Machine-learning estimates, not calculations

formula, functional, remark, result
Al3Sc(111)/NaF(110) stack, ML-estimated r²SCAN+rVV10, this method failed a lab check: a work of adhesion's change between two substrates, interface separation energy 0.66 J/m^2
Pm-3n Nb3Au(100) on Fm-3m Cs2PbCl6(100), ML-estimated r²SCAN+rVV10, this method failed a lab check: work of separation, work of separation per unit area 2.06 J/m^2
Co2FeAl(110) covered by La2BiO2(101), ML-estimated r²SCAN+rVV10, -, work of separation per unit area 1.79 J/m^2
P63/mmc Sr(0001) on C2/c Ta2O5(100), ML-estimated r²SCAN+rVV10, this method failed a lab check: work of separation, work of separation per unit area 1.46 J/m^2
SiS2(100) covered by Ca(110), ML-estimated r²SCAN+rVV10, this method failed a lab check: work of separation, work of separation per unit area 0.52 J/m^2
P-62m TaN(10-10) on Im-3m Na(111), ML-estimated r²SCAN+rVV10, -, work of separation per unit area 1.91 J/m^2
Cu2GeTe3(010) covered by LaGa2(10-11), ML-estimated r²SCAN+rVV10, -, work of separation per unit area 1.3 J/m^2
Fe(110)/NiSi(111) stack, ML-estimated r²SCAN+rVV10, "this method has passed no lab check, and failed one on pairs that react", interface separation energy 4.07 J/m^2
RuGa2(001) covered by AlAs(110), ML-estimated r²SCAN+rVV10, -, work of separation per unit area 1.62 J/m^2
Fm-3m GeTe(110) on I41/amd ThCl4(001), ML-estimated r²SCAN+rVV10, -, work of separation per unit area 0.24 J/m^2
YSi(111) covered by Be(0001), ML-estimated r²SCAN+rVV10, -, work of separation per unit area 2.18 J/m^2
ScB2(0001) covered by HfB12(111), ML-estimated r²SCAN+rVV10, -, work of separation per unit area 7.3 J/m^2